Output of a DFT surrogate for real and hypothetical materials (not simulated directly):

When a Se-site vacancy in BeIr2Se4 (Fd-3m, cubic) (in the growth environment that most promotes this defect) is calculated with ML-r²SCAN+rVV10 with HSE06 band edges (remark: further charges may be stable), the formation energy with the Fermi level at midgap is 2.44 eV.